crystal; space group; case; method; remark; result
BaO16Sb6; No. 38; Lu atom occupying a Sb lattice site; an ML model of the study of a defect (r2SCAN, against HSE06's band edges, with one trapped carrier's self-interaction removed); further charges may be stable; defect formation energy at mid-gap under the most favorable growth conditions 3.8 eV
Pm-3n V3Sn(110) on Pmn21 Cu2ZnSiS4(010); -; -; ML-r2SCAN+rVV10; this method failed a lab check; work of interfacial separation 3.0 J m-2
CMo; No. 194; -; ML-DFT (PBEsol); -; resistivity ρ at 300 K 9 μΩ·cm
Ag5BiS5; No. 12; (100)-oriented surface; an ML model of the study of adsorption in HSE06+D4 (starting from r2SCAN's structures); -; energy of adsorption of hydrogen from D4-corrected HSE06 -0.5 eV
AgScP2S6 homobilayer; -; -; ML-r2SCAN+rVV10; this method failed a lab check; interlayer separation energy 0.25 J m-2
MgO3Si; No. 148; Si on the Mg site, Δμ at the growth limit of lowest defect ΔHf; ML-r2SCAN with HSE06 band edges; further charges may be stable; midgap formation energy 1.9 eV
AlS5SbSn2; No. 2; -; ML-r2SCAN+rVV10; -; shear modulus of elasticity 14 GPa
Pm-3m VTc(100) on I4/mmm Sr3Ti2O7(001); -; -; ML-r2SCAN+rVV10 with HSE06 band edges; this method failed a lab check; Ec − EF at the interface 0.0 eV
Sc2GaSb; Cmcm; (010) surface; ML-DFT (r2SCAN); -; electron work function 4.4 eV
C2/m Ni3Sn4(100) on I41/a CaMoO4(001); -; -; ML-r2SCAN+rVV10 with HSE06 band edges; this method failed a lab check; Ec − EF at the interface 0.5 eV
BiMo3NbO13Sc2; No. 176; evaluated at temperature T = 300 K; ML-DFT (r2SCAN); -; isotopically pure κph 2.5 W/(m K)
B2Ni7Yb3; No. 166; -; ML-r2SCAN, quasi-harmonic to first order; -; direction-averaged linear expansion coefficient αL(300 K) computed with the r2SCAN functional 11 10⁻⁶/K
B3 BeTe; -; (110)-oriented surface; ML-DFT (r2SCAN); -; valence band maximum below the vacuum level 5.5 eV
Ni(001) on Ta2C(0001) (anti-CdI2 structure); -; -; ML-r2SCAN+rVV10; this method failed a lab check; work of separation (WoS) 5.8 J m-2
Fd-3m HfMo2(110)/C2/m Sc2Si2O7(110) interface; -; -; ML-r2SCAN+rVV10 with HSE06 band edges; this method failed a lab check; Ec − EF at the interface 1.4 eV
Ru2SiZn; No. 225; -; ML-DFT (r2SCAN); -; unscreened plasma frequency 7.2 eV
F5FeNi; No. 14; -; ML-hybrid DFT (HSE06); -; estimated band-gap energy 4.1 eV
CaSi2Sr4; No. 11; -; ML-DFT (r2SCAN); -; unscreened plasma frequency 0.9 eV
AlP/Al0.375Ga0.625As0.625P0.375 heterojunction, pseudomorphic on AlP(001); -; -; ML-HSE06 with spin–orbit coupling; this method failed a lab check; conduction-band edge of Al0.375Ga0.625As0.625P0.375 above that of AlP 0.4 eV
LaSc2Al2; I4/mmm; (112) surface; an ML model of the study of adsorption in HSE06+D4 (starting from r2SCAN's structures); -; energy of adsorption of hydrogen from D4-corrected HSE06 -1.2 eV
C4PtZr3; No. 12; (001)-oriented surface; ML-r2SCAN+rVV10; -; E_surf 1.8 J m-2
Ga6Ni; No. 148; (21-31)-oriented surface; ML-r2SCAN+rVV10; -; electron work function 4.3 eV
PbHf0.25Sn0.75O3/BaZrO3 on LaInO3(001); -; -; an ML model of a dielectric-dependent hybrid with spin–orbit coupling; this method failed a lab check; conduction-band edge of BaZrO3 above that of PbHf0.25Sn0.75O3 1.0 eV
Hg2NiS22Ti12; No. 12; -; ML-r2SCAN+rVV10; -; unscreened plasma frequency 1.5 eV
W with La in solid solution (550 K); -; -; ML-DFT (r2SCAN); -; intergranular segregation free energy -2.7 eV
film of ZrCu5 on 3C-SiC(001); -; -; ML-r2SCAN with HSE06 band edges; this method failed a lab check; Ec − EF at the interface 0.4 eV
Co2Po3O8; Pmn21; -; ML-DFT (r2SCAN); -; shear modulus of elasticity 33 GPa
Ca4O13Sr3U2; No. 12; -; ML-DFT (r2SCAN); -; isotope-pure κph at T = 300 K, averaged over directions (BTE, r2SCAN) 4 W/(m K)
amorphous (TiO2)0.75(B2O3)0.25; -; -; ML-r2SCAN+rVV10; a learned potential made the glass; density 3.2 g cm⁻³
MoPd12Au3; P4/mmm; (101) surface; ML-DFT (r2SCAN); -; E_surf 1.7 J m-2
film of V3Ge on BP(001); -; -; ML-DFT (r2SCAN); -; specific interface energy γi 1.3 J m-2
CsBeAs; C2/m; -; ML-r2SCAN+rVV10; -; effective mass of a hole (m*h) 0.6 mₑ